Surrogate-model predictions

* cubic La(100) deposited on FeAl<sub>6</sub>(001): estimated r²SCAN+rVV10 work of separation (WoS) 2.5 J/m²
* Pd<sub>2</sub>Si(0001) deposited on IrGe<sub>4</sub>(0001): estimated r²SCAN+rVV10 work of separation (WoS) 3.1 J/m²
* I4/mcm Pt3Ge(101) on P212121 BaSiO3(001): estimated r²SCAN+rVV10 (remark: this method failed a lab check: work of separation) work of separation (WoS) 1.2 J/m²
* AlB2-type YSi<sub>2</sub>(11-20) deposited on V<sub>3</sub>Sn(111): estimated r²SCAN+rVV10 work of separation (WoS) 3.4 J/m²